Machine-learning estimates, not calculations

Q: What does estimated r2SCAN+rVV10 give for NiAl(110) on IrO2(110) (remark: this method has passed no lab check, and failed one on pairs that react)?
A: The W_sep is 3.1 J/m^2.

Task: estimate the estimated r2SCAN+rVV10 result for the Pnma SrNbO3(100)/P-6m2 LiPd(10-10) interface.
Answer: W_sep 2.6 J/m^2